# Predictions of a model fitted to DFT for possibly hypothetical materials

At the ML-r2SCAN with HSE06 band edges level, a CuS₂/AlGaN₂ (0001̄) Schottky junction (remark: this method failed a lab check) shows a Schottky barrier to the conduction band of 2.6 eV. According to ML-r2SCAN+rVV10, CsCrPS₅ (space group P1̄) has a formation energy from the elements of -0.8 eV per atom. At the ML-r2SCAN level, melt-quenched amorphous yttrium lanthanum titanium oxide (Y₀.₃₇La₀.₃₅Ti₀.₂₈O₁.₆₄) (remark: a learned potential made the glass) shows an energy of formation (E_form) of -3.4 eV per atom. At the ML-HSE06+SOC level, the GaSb/AlₓGa₁₋ₓSb (x = 0.0625) heterojunction, (001) orientation, at the in-plane lattice constant of AlAs₀.₄₃₇₅Sb₀.₅₆₂₅ (remark: this method failed a lab check) shows a valence band step from the second layer to the first layer of 0.0 eV. According to ML-r2SCAN+rVV10, C49 ZrSi₂ (010)/hexagonal WSe₂ (0001) (remark: this method failed a lab check) has a work of separation (WoS) of 1.0 J m-2. According to ML-r2SCAN, Nb₃Cr₃SnGe (space group R3) has a bulk elastic modulus of 149 GPa. At the ML-r2SCAN+rVV10 level, CrSnS₃ (space group R3̄) shows a hole mass of 1.2 m_0. According to ML-r2SCAN with HSE06's shift, melt-quenched amorphous aluminum silicon barium scandium oxide (Al₀.₅₄Si₀.₂₈Ba₀.₁₂Sc₀.₀₆O₁.₅₈) (remark: a learned potential made the glass; this method failed a lab check) has an estimated E_g (Tauc) of 6.2 eV.